Machine-learning estimates, not calculations

wurtzite AlN, complex of the P-on-Al substitution and Ge at a site normally held by Al at nearest-neighbour separation / ML-HSE06 (remark: shallow levels aren't counted) / transition level above valence band (+1/-1) 4.35 eV